Values estimated by a neural network for known or invented materials (not first-principles results)

Crystal, Symmetry, Theory, Shear modulus μ [GPa]
SnLa2S, Cmcm, ML-r²SCAN, 34
RuNbY2Si2, P-4m2, ML-r²SCAN, 50
GaSi2NiPd2, Pnma, ML-r²SCAN, 58
In4Zn2HgTe9, C2, ML-r²SCAN+rVV10, 17
CaMg2SiWC7, R3m, ML-GGA-PBEsol, 68
PtCuGa2La2, P1, ML-GGA-PBEsol, 26
LaYSb, P4/nmm, ML-r²SCAN+rVV10, 34
V3Th4, C2/c, ML-r²SCAN, 26
minyulite (KAl2(PO4)2F·4H2O), -, ML-r²SCAN+rVV10, 39
SnZnLu2Te6, Fd-3m, ML-r²SCAN+rVV10, 16
TcMoSc5C7, Amm2, ML-r²SCAN, 114
Sn2Tl2Se3, C2/m, ML-r²SCAN+rVV10, 12
Tc2ZrGa, Fm-3m, ML-r²SCAN, 55
Au6HfSc5, P6_3, ML-r²SCAN+rVV10, 37
Hg2PbGeTi4, R3m, ML-r²SCAN, 35
AuK2RbO2, Pnnm, ML-r²SCAN+rVV10, 14
MnPdBa2, P4/mmm, ML-r²SCAN+rVV10, 11
MgGeWO6, P2_1/c, ML-r²SCAN, 88
Cs8TeSe3, Pm, ML-r²SCAN, 4.7
BaH4P2S8, Pccn, ML-r²SCAN, 7
YBiSb2O8, P2/c, ML-r²SCAN, 66
Sc3Zn4CoRu3, C2/m, ML-r²SCAN, 48
perovskite TiHgO3, R-3c, ML-r²SCAN, 86
Rh6Al5Zr2Mg, Fm-3m, ML-r²SCAN, 77
W2TeS3, P6_3/mmc, ML-r²SCAN, 31
antiperovskite InY3C, -, ML-r²SCAN, 70
Cr3Rh4Ge, I4/mmm, ML-r²SCAN, 99
baryte (BaSO4), -, ML-r²SCAN, 22
Al14Sn8Mg3Sr8Li7N31, P1, ML-r²SCAN, 69
CeNa2TeO6, R-3, ML-r²SCAN, 56
RhTi3N, I4/mcm, ML-r²SCAN, 93
MgHf5C6, C2/m, ML-r²SCAN, 164